LaAl5 intermetallic in I4/mmm by ML-r2SCAN → predicted energy gap 0.00 eV
Na3In2FeMo6Se10 in P21/c by ML-r²SCAN+rVV10 (remark: without LO-TO splitting) → top zone-centre optical mode 311 cm^-1
Sc3RhIr2 intermetallic in P4/mmm by ML-r2SCAN → G-modulus 74 GPa
Ag2BeSnS4 in Pc, (101) surface by ML-r²SCAN+rVV10 → VBM depth below vacuum 6.02 eV